Estimates, from a fitted model

For each compound: ML-estimated band gap energy [eV]; ML-estimated thermal conductivity [W/(m K)]; ML-estimated bulk modulus [GPa]
SrLi2SiSe4 3.29 1.50 38.8
BTe0.01S0.99 3.04 75 40.7
Eu2H3Br 2.00 2.99 33.3
In1.68Ga0.32HgSe4 1.48 1.04 35.3
K6InSb3 0.88 0.80 17.4
Al2Bi3Se7Br 1.21 0.51 33.9
CsAlO3 4.86 1.77 46.6
AlInAg2Te4 (No. 82) 1.52 0.99 39.5
Hg0.1Mg0.9Sc2Se4 2.00 2.54 66
La2Cr2Ag9Bi3S15 0.83 0.294 61
LiTiSiO5 3.83 4.08 111
Ni0.04Si3Co0.96P3 1.43 10.6 120
Ca0.8Gd0.2B6 0.94 15.5 161
Yb2Dy12Ge3Se12O15 1.37 1.62 98
Rb2NaBiCl6 3.19 0.51 19.5
RbNa2AsSe4 2.07 0.78 19.0
Ba0.64Hg0.36Te 1.44 0.54 31.4
ZnTi(BO3)2 3.80 6.1 159
Li2Cd3(SO3)4 4.97 1.53 40.1
Li2TeI6 1.67 0.58 15.6
AgPbSF 1.96 0.55 57
Mg5Cu6SnGe3Se16 1.56 1.58 52
CaGeO2 2.86 3.52 66
Li2ZnSi0.25Ti0.75O4 3.97 2.68 97